Neural-network predictions:

Within ML-r2SCAN+rVV10, a-Co$_{74}$Ta$_{26}$ (density 2.486 g/cm³) (remark: a learned potential made the glass) is found to have an elastic modulus of 208 GPa.